MnCa3S4 (P2/c)
functional: ML-DFT (r2SCAN)
vibrational free energy F_vib at T = 100 K: 32.7 meV atom⁻¹